Output of a DFT surrogate:

AlGaP (Al fraction 0.25)/AlAsP (P fraction 0.5625) heterojunction, strained to In₀.₀₆₂₅Ga₀.₉₃₇₅P (001) | ML-HSE06 + SOC (remark: this method failed a lab check) | conduction band offset E_c(second layer) − E_c(first layer): -0.40 eV
HgMgTe (Hg fraction 0.0625)/In₀.₁₂₅Al₀.₁₈₇₅Ga₀.₆₈₇₅Sb heterojunction, strained to InAs (001) | ML-HSE06 + SOC (remark: this method failed a lab check) | conduction band offset E_c(second layer) − E_c(first layer): -0.57 eV
Te₀.₃₄₃₇₅Ge₀.₆₅₆₂₅/SiGe (Ge fraction 0.53125) heterojunction, strained to Ge (001) | ML-HSE06 + SOC (remark: this method failed a lab check) | conduction band offset E_c(second layer) − E_c(first layer): -0.32 eV
GaAs/Al₀.₆₂₅Ga₀.₃₇₅As₀.₇₅Sb₀.₂₅ heterojunction, strained to GaAs (110) | ML-HSE06 + SOC (remark: this method failed a lab check) | conduction band offset E_c(second layer) − E_c(first layer): 0.13 eV
InGaP (In fraction 0.5)/InAlAs (In fraction 0.5) heterojunction, strained to GaAs (001) | ML-HSE06 + SOC (remark: this method failed a lab check) | conduction band offset E_c(second layer) − E_c(first layer): -0.05 eV
Zn₀.₉₃₇₅Mg₀.₀₆₂₅S₀.₁₂₅Se₀.₈₇₅/Al₀.₄₃₇₅Ga₀.₅₆₂₅As₀.₄₃₇₅P₀.₅Sb₀.₀₆₂₅ heterojunction, strained to GaAs (001) | ML-HSE06 + SOC (remark: this method failed a lab check) | conduction band offset E_c(second layer) − E_c(first layer): 0.16 eV
GaAs0.375P0.25Sb0.375/In0.25Al0.125Ga0.625P on GaAs(001) | ML-HSE06 + SOC (remark: this method failed a lab check) | conduction band offset E_c(second layer) − E_c(first layer): -0.02 eV
Al0.3125Ga0.6875As0.0625Sb0.9375/In0.9375Al0.0625As0.75Sb0.25 on GaSb(001) | ML-HSE06 + SOC (remark: this method failed a lab check) | conduction band offset E_c(second layer) − E_c(first layer): -0.97 eV
MgS0.6875Se0.1875Te0.125/In0.6875Al0.125Ga0.1875As on GaSb(001) | ML-HSE06 + SOC (remark: this method failed a lab check) | conduction band offset E_c(second layer) − E_c(first layer): -1.19 eV
ZnSTe (Te fraction 0.6875)/In₀.₈₇₅Ga₀.₁₂₅As₀.₃₁₂₅P₀.₆₈₇₅ heterojunction, strained to InP (001) | ML-HSE06 + SOC (remark: this method failed a lab check) | conduction band offset E_c(second layer) − E_c(first layer): -0.77 eV
Si0.625Ge0.25Sn0.125/Sn on Ge(110) | ML-HSE06 + SOC (remark: this method failed a lab check) | conduction band offset E_c(second layer) − E_c(first layer): 0.02 eV
ZnSe/AlGaAs (Al fraction 0.25) heterojunction, strained to GaAs (001) | ML-HSE06 + SOC (remark: this method failed a lab check) | conduction band offset E_c(second layer) − E_c(first layer): 0.11 eV
SiGe (Ge fraction 0.5625)/AlGaAs (Al fraction 0.4375) heterojunction, strained to Si (001) | ML-HSE06 + SOC (remark: this method failed a lab check) | conduction band offset E_c(second layer) − E_c(first layer): 0.23 eV
AlGaAs (Al fraction 0.4375)/SiGe (Ge fraction 0.1875) heterojunction, strained to GaAs (001) | ML-HSE06 + SOC (remark: this method failed a lab check) | conduction band offset E_c(second layer) − E_c(first layer): -0.78 eV
ZnSe/In0.125Ga0.875As on GaAs(001) | ML-HSE06 + SOC (remark: this method failed a lab check) | conduction band offset E_c(second layer) − E_c(first layer): -0.26 eV
ZnMgS (Zn fraction 0.875)/Zn₀.₃₁₂₅Mg₀.₆₈₇₅S₀.₈₇₅Se₀.₁₂₅ heterojunction, strained to Zn₀.₅₆₂₅Mg₀.₄₃₇₅S (001) | ML-HSE06 + SOC (remark: this method failed a lab check) | conduction band offset E_c(second layer) − E_c(first layer): 0.11 eV
AlGaAs (Al fraction 0.875)/SiGe (Ge fraction 0.96875) heterojunction, strained to Ge (110) | ML-HSE06 + SOC (remark: this method failed a lab check) | conduction band offset E_c(second layer) − E_c(first layer): -0.08 eV
Al0.4375Ga0.5625As/In0.3125Ga0.6875P on InP(001) | ML-HSE06 + SOC (remark: this method failed a lab check) | conduction band offset E_c(second layer) − E_c(first layer): -0.11 eV
InAsP (P fraction 0.0625)/Al₀.₄₃₇₅Ga₀.₅₆₂₅As₀.₅₆₂₅P₀.₄₃₇₅ heterojunction, strained to In₀.₅Al₀.₅As (001) | ML-HSE06 + SOC (remark: this method failed a lab check) | conduction band offset E_c(second layer) − E_c(first layer): 0.72 eV
Al₀.₃₇₅Ga₀.₆₂₅As₀.₈₁₂₅P₀.₁₈₇₅/Zn₀.₉₃₇₅Cd₀.₀₆₂₅S₀.₁₂₅Se₀.₈₇₅ heterojunction, strained to AlAs₀.₆₈₇₅P₀.₃₁₂₅ (001) | ML-HSE06 + SOC (remark: this method failed a lab check) | conduction band offset E_c(second layer) − E_c(first layer): -0.35 eV
CdSe/GaPSb (Sb fraction 0.4375) heterojunction, strained to In₀.₁₂₅Ga₀.₈₇₅As (001) | ML-HSE06 + SOC (remark: this method failed a lab check) | conduction band offset E_c(second layer) − E_c(first layer): 0.97 eV
AlAsP (P fraction 0.3125)/In₀.₁₂₅Al₀.₄₃₇₅Ga₀.₄₃₇₅As heterojunction, strained to Al₀.₃₁₂₅Ga₀.₆₈₇₅P (001) | ML-HSE06 + SOC (remark: this method failed a lab check) | conduction band offset E_c(second layer) − E_c(first layer): 0.31 eV
InGaAs (In fraction 0.25)/AlAsSb (Sb fraction 0.3125) heterojunction, strained to GaAs (001) | ML-HSE06 + SOC (remark: this method failed a lab check) | conduction band offset E_c(second layer) − E_c(first layer): 0.29 eV
In0.5Ga0.5As/GaAs on In0.6875Ga0.3125As(001) | ML-HSE06 + SOC (remark: this method failed a lab check) | conduction band offset E_c(second layer) − E_c(first layer): 0.18 eV